Machine-learning estimates, not calculations

We ran estimated r²SCAN+rVV10 on A15 W (100) on top of InSe (0001) (P63/mmc) (remark: this method failed a lab check: work of separation) and found that its work of interfacial separation is 1.87 J m-2.
When Pm-3n V3Sb(100) on R-3c AlF3(10-14) is calculated with estimated r²SCAN+rVV10 (remark: this method failed a lab check: work of separation), the work of interfacial separation is 0.8 J m-2.
We ran estimated r²SCAN+rVV10 on monoclinic AlNbO4 (001) on top of hexagonal ZnS (10-10) [4H polytype] and found that its work of interfacial separation is 0.6 J m-2.
We ran estimated r²SCAN+rVV10 on Fm-3m Pt(111) on Pm-3m MgPd(100) and found that its work of interfacial separation is 3.74 J m-2.
When NaCl-type InTe (111) on top of cubic LaPb3 (111) is calculated with estimated r²SCAN+rVV10, the work of interfacial separation is 0.84 J m-2.
When cubic Laves phase LuIr2 (111) on top of grossite CaAl4O7 (100) is calculated with estimated r²SCAN+rVV10 (remark: this method failed a lab check: work of separation), the work of interfacial separation is 1.68 J m-2.
We ran estimated r²SCAN+rVV10 on scheelite-type SrZnF4 (001) on top of NaCl-type TbN (100) and found that its work of interfacial separation is 1.05 J m-2.
We ran estimated r²SCAN+rVV10 on P-3m1 SrZn2As2(0001) on P-3m1 CaCd2P2(0001) and found that its work of interfacial separation is 1.34 J m-2.
We ran estimated r²SCAN+rVV10 on antiperovskite Ti3AlC (110) on top of orthorhombic Mo2C (010) and found that its work of interfacial separation is 4.91 J m-2.
We ran estimated r²SCAN+rVV10 on orthorhombic Y3Ge4 (001) on top of hexagonal GaS (0001) (remark: this method failed a lab check: work of separation) and found that its work of interfacial separation is 0.64 J m-2.
We ran estimated r²SCAN+rVV10 on cubic SrPd2 (100) on top of cubic LaRu2 (100) and found that its work of interfacial separation is 3.15 J m-2.
When hexagonal Ti3Se4 (10-10) on top of rhombohedral Pt3Te4 (0001) is calculated with estimated r²SCAN+rVV10, the work of interfacial separation is 1.01 J m-2.